Machine-learning estimates for possibly hypothetical materials

At the ML-r2SCAN+U level, Mn2TeO6 (space group Pbcm) shows an energy separation to the next valence band of the same spin of 0.031 eV.

According to ML-r2SCAN+U+rVV10, SrCa2MnCl8 (space group P2/m) has an energy separation to the next valence band of the same spin of 0.052 eV.

According to ML-r2SCAN meta-GGA, FeNp3O10 (space group Pmc21) has an energy separation to the next valence band of the same spin of 0.006 eV.

According to ML-r2SCAN+U+rVV10, K2MnSnBr6 (space group P-1) has an energy separation to the next valence band of the same spin of 0.312 eV.

At the ML-r2SCAN+U+rVV10 level, Bi2CoO3(SO4) (space group Pbcm) shows an energy separation to the next valence band of the same spin of 0.004 eV.

According to ML-r2SCAN+rVV10, La18Tb6Cr3RhBr40 (space group P-1) has an energy separation to the next valence band of the same spin of 0.079 eV.

At the ML-r2SCAN meta-GGA level, Np2H2TeAs (space group I-4) shows an energy separation to the next valence band of the same spin of 0.011 eV.

According to ML-r2SCAN+rVV10, NaLiUS3 (space group Cmcm) has an energy separation to the next valence band of the same spin of 0.005 eV.

At the ML-r2SCAN+U level, K2MgV2O7 (space group P-421m) shows an energy separation to the next valence band of the same spin of 0.002 eV.

According to ML-r2SCAN+U, CaLa2CuO6 (space group P-1) has an energy separation to the next valence band of the same spin of 0.142 eV.

At the ML-r2SCAN meta-GGA level, CuMgScSe3 (space group Cmcm) shows an energy separation to the next valence band of the same spin of 0.018 eV.

According to ML-r2SCAN meta-GGA, Bi6Sb6TeMo2O27 (space group Cc) has an energy separation to the next valence band of the same spin of 0.021 eV.

At the ML-r2SCAN+rVV10 level, BaPuO2(TeO3)2 (space group C2/m) shows an energy separation to the next valence band of the same spin of 0.187 eV.

At the ML-r2SCAN+U level, NaAgNiO3 (space group C2/c) shows an energy separation to the next valence band of the same spin of 0.097 eV.

According to ML-r2SCAN+U, LiZnCoF6 (space group P2/m) has an energy separation to the next valence band of the same spin of 0.008 eV.

According to ML-r2SCAN+U, Cd(VO)2(AsO4)2 (space group P1) has an energy separation to the next valence band of the same spin of 0.106 eV.

At the ML-r2SCAN+U level, MgCdCo2F8 (space group Cmmm) shows an energy separation to the next valence band of the same spin of 0.013 eV.

At the ML-r2SCAN+U level, Li2MoV(PO4)2Cl2 (space group P-1) shows an energy separation to the next valence band of the same spin of 0.038 eV.

According to ML-r2SCAN+U+rVV10, Bi2CoO3(SeO4) (space group Pbcn) has an energy separation to the next valence band of the same spin of 0.002 eV.

According to ML-r2SCAN+rVV10, Hg2BiMnS5 (space group Cmc21) has an energy separation to the next valence band of the same spin of 0.022 eV.

At the ML-r2SCAN+U level, CaMn2CoAgF16 (space group Pm) shows an energy separation to the next valence band of the same spin of 0.106 eV.

At the ML-r2SCAN+U level, LiFeCoWO6 (space group P21) shows an energy separation to the next valence band of the same spin of 0.002 eV.

At the ML-r2SCAN+U level, PtNiF6 (space group R-3) shows an energy separation to the next valence band of the same spin of 0.011 eV.

According to ML-r2SCAN+U, Rb2BaPuO5 (space group Immm) has an energy separation to the next valence band of the same spin of 0.550 eV.

According to ML-r2SCAN+U+rVV10, MnInBr2Cl (space group P21/m) has an energy separation to the next valence band of the same spin of 0.031 eV.

At the ML-r2SCAN meta-GGA level, La3PuN6 (space group P-1) shows an energy separation to the next valence band of the same spin of 0.094 eV.

According to ML-r2SCAN+U, Ho8Fe3Co6Ru2O28 (space group P21/c) has an energy separation to the next valence band of the same spin of 0.006 eV.

According to ML-r2SCAN+U+rVV10, NH4Nb(HCrO3)2 (space group Cmc21) has an energy separation to the next valence band of the same spin of 0.005 eV.

At the ML-r2SCAN+U level, NaBaMoF6 (space group P312) shows an energy separation to the next valence band of the same spin of 0.004 eV.

According to ML-r2SCAN meta-GGA, CuVS2 (space group P63/mmc) has an energy separation to the next valence band of the same spin of 0.000 eV.

At the ML-r2SCAN+U level, CeVO3 (cerium(III) vanadium(III) oxide) (space group P21/c) shows an energy separation to the next valence band of the same spin of 0.000 eV.

According to ML-r2SCAN+U, RaCr(PO4)2 (space group C2/m) has an energy separation to the next valence band of the same spin of 0.107 eV.